an ML model of the study of adsorption in HSE06+D4 (starting from r2SCAN+rVV10's structures) predicts that a NbAlN<sub>2</sub>(10-10) slab (space group P6<sub>3</sub>mc, No. 186) has an O adsorption energy (HSE06+D4) of -2.40 eV.